Values estimated by a neural network for real and hypothetical materials

Compound, Space group, Method, Electron-phonon resistivity at 300 K [μΩ-cm]
Ir7Sc4Ge6, Im-3m, ML-DFT-r2SCAN, 51
PdRh2Ni7, P-1, ML-DFT-r2SCAN, 6.0